Surrogate-model predictions

Q: What does ML-predicted HSE06 give for Li on Ce's site next to Sc on Ce's site in ceria (CeO2) [Fm-3m]?
A: The defect-pair binding energy for Li_Ce(-3) + Sc_Ce(-1) → Li_Ce–Sc_Ce(-4) is -0.01 eV.

Task: estimate the estimated HSE06 result for a nearest-neighbor pair of substitutional magnesium on the lanthanum sublattice and fluorine on the oxygen site in hexagonal La2O3 [P-3m1].
Answer: binding energy (positive if they attract) (F_O(+1) + Mg_La(-1) → F_O–Mg_La(0)) 0.42 eV

Q: What does estimated HSE06 give for the 1NN complex of a single Cu interstitial with an extra N atom between lattice sites in monoclinic ZrO2?
A: The binding energy (Fermi level at the conduction band's bottom) is 0.21 eV.

Task: estimate the ML-estimated HSE06 result for substitutional Nb on the Al site immediately neighbouring a single Li atom replacing Al in wurtzite AlN [P63mc].
Answer: pair binding energy at total charge -1 1.39 eV

Task: estimate the ML-predicted HSE06 result for the Ga_Zn-V_Zn pair in cubic ZnSe.
Answer: binding energy evaluated at the valence band's top 0.26 eV

Q: What does ML-estimated HSE06 give for In on Ge's site next to interstitial Cu in rutile GeO2 [P42/mnm]?
A: The binding energy when E_F lies at the conduction band's bottom is 0.57 eV.

Q: What does surrogate HSE06 give for a nearest-neighbor pair of interstitial K and interstitial H in Cu2O [Pn-3m]?
A: The pair binding energy (H_i(-1) + K_i(+1) → H_i–K_i(0)) is 0.87 eV.

Q: What does estimated HSE06 give for a nearest-neighbor pair of an O interstitial and an extra, interstitial Cr atom in quartz (SiO2) [P3221]?
A: The fixed-charge binding energy for Cr_i(+1) + O_i(-1) → Cr_i–O_i(0) is 3.49 eV.

Task: estimate the estimated HSE06 result for the Cd_B-K_i complex in cubic BN.
Answer: binding energy (positive if they attract) (Cd_B(0) + K_i(+1) → Cd_B–K_i(+1)) 0.57 eV

Task: estimate the estimated HSE06 result for the Cr_i-F_i pair in wurtzite ZnO [P63mc].
Answer: binding energy (positive if they attract) (Cr_i(+2) + F_i(-1) → Cr_i–F_i(+1)) 1.41 eV

Task: estimate the ML-predicted HSE06 result for the nearest-neighbour pair of O occupying one C site and interstitial N in 3C-SiC.
Answer: neutral-state association energy 2.88 eV

Task: estimate the surrogate HSE06 result for the nearest-neighbour configuration of O occupying one Si site and one Ni atom in an interstitial position in silicon.
Answer: neutral-state association energy 0.88 eV

Q: What does ML-predicted HSE06 give for Fe on the Ga site paired with N substituting for P in zinc-blende GaP [F-43m]?
A: The energy released by the reaction Fe_Ga(0) + N_P(0) → Fe_Ga–N_P(0) is 0.21 eV.

Task: estimate the estimated HSE06 result for the K_i defect as a nearest neighbour of Zn at a site normally held by Zr in HfZrO4 [Pc] (an ordered alloy).
Answer: complex binding energy with E_F at mid-gap 1.11 eV

Task: estimate the surrogate HSE06 result for Na on W's site next to a vacancy of W in tungstenite (WS2) [P63/mmc].
Answer: pair binding energy for a Fermi level at the conduction band's bottom -0.05 eV

Q: What does ML-HSE06 give for La occupying one Hf site paired with substitutional Cl on the O site at nearest-neighbour distance in hafnon (HfSiO4)?
A: The binding energy (attraction positive) for Cl_O(-1) + La_Hf(-1) → Cl_O–La_Hf(-2) is 0 eV.